Calculated results with some random noise added

Task: estimate the approximate hybrid DFT (HSE06) result for Lu on Hf's site next to Mg on Hf's site in monoclinic HfO2 (space group P21/c) (remark: the host may rearrange around Lu_Hf–Mg_Hf(+1); the host may rearrange around Mg_Hf(+1)).
Answer: E_bind (Lu_Hf^{0} + Mg_Hf^{+} ⇌ (Lu_Hf–Mg_Hf)^{+}, > 0 is attractive) 0.59 eV